Approximate values: calculated results with some random noise added.

At the approximate HSE06 level, the E_seg (relative to bulk Si0.75Ge0.25) for H as an interstitial at the interface of Si on Si0.75Ge0.25(001) (1.66×10¹⁴ per cm²) (remark: the alloy is an ordered stand-in) is about 0.00 eV.
We consider a substitutional iron impurity at the gallium site paired with a substitutional silicon impurity at the gallium site in beta-Ga2O3 (C2/m), for which the approximate PBE0 (+2/+1) defect level above the top of the valence band is about 0.5 eV.
At the approximate HSE06 + spin-orbit coupling level, the conduction band step from GaSb to AlSb for the junction between GaSb and AlSb grown on GaSb(001) is about 0.5 eV.
Modelling a substitutional chlorine impurity at the oxygen site paired with a substitutional scandium impurity at the zirconium site in monoclinic ZrO2 with approximate HSE06, one finds that the metastable (+2/+1) defect level below the bottom of the conduction band is 4.27 eV.
The table lists the approximate r2SCAN metastable (+4/+3) defect level above the top of the valence band for a substitutional nitrogen impurity at the oxygen site paired with a substitutional silicon impurity at the lanthanum site in hexagonal La2O3 as 1.2 eV.
At the approximate r2SCAN+rVV10 with HSE06 band edges level, the valence band step from WSSe to GaTe for the 2D heterostructure WSSe/GaTe (remark: this method failed a lab check: barrier for holes) is about 0.01 eV.
Result for In0.0625Al0.375Ga0.5625As/GaAs on GaAs(001), approximate HSE06 + spin-orbit coupling level, valence band step from GaAs to In0.0625Al0.375Ga0.5625As: about -0.2 eV.
Checked the approximate r2SCAN upper-bound migration barrier for 3D percolation for diffusion of germanium-site zirconium via germanium vacancies in rutile GeO2 (q=-4) and got 3.34 eV.
For reference, the approximate HSE06 impurity energy difference (Al0.25Ga0.75N bulk minus GaN bulk) for magnesium sitting on aluminum or gallium sites where the Al0.25Ga0.75N layer meets the underlying GaN(0001) (2.85×10¹⁴ atoms/cm²) is about 0.07 eV.
For the (0/−1) defect level above the top of the valence band of interstitial O next to interstitial O in beta-Si3N4 (P63/m) (remark: O_i–O_i can rearrange into a lower defect), approximate PBE0 yields about 2.47 eV.
For a system consisting of the 2D heterostructure PbBi2Te4/HfS3 (remark: this method failed a lab check: barrier for holes), the approximate r2SCAN+rVV10 with HSE06 band edges valence band step from PbBi2Te4 to HfS3 is about -1.3 eV.
In the approximate HSE06 description of Cl on S's site next to a vacancy of Zn in zinc-blende ZnS (F-43m) (remark: the host may rearrange around Cl_S–v_Zn(+1)), the pairing energy (energy released on pairing) for (Cl(S)-V(Zn)) (q = +1) formed from Cl(S) (q = +1) + V(Zn) (q = 0) is about 0.79 eV.
For a system consisting of a substitutional fluorine impurity at the oxygen site paired with a substitutional silicon impurity at the indium site in bixbyite In2O3 (Ia-3), the approximate HSE06 pairing energy (energy released on pairing) for neutral pair from neutral constituents is 0.7 eV.
The value we adopt for the approximate HSE06 pairing energy (energy released on pairing) for (Li(Zn)-Sn(Zn)) (q = +1) formed from Li(Zn) (q = -1) + Sn(Zn) (q = +2) of a substitutional lithium impurity at the zinc site paired with a substitutional tin impurity at the zinc site in B4 ZnO (remark: Li_Zn probably holds its hole too weakly here) is 1.18 eV.
Within the approximate HSE06 approximation, the energy difference ΔE for Ge-site substitution in the first Si0.5Ge0.5 atomic layer, measured from the main interface site for S incorporated on Ge or Si sites at the boundary between the Si0.5Ge0.5 layer and the underlying Si(110) (1.19×10¹⁴ atoms/cm²) (remark: the alloy is an ordered stand-in) takes the value about 0.00 eV.
The approximate r2SCAN functional places the max. ETS over solute jumps for diffusion of titanium-site tungsten via titanium vacancies in rock-salt TiN at about 4.9 eV.
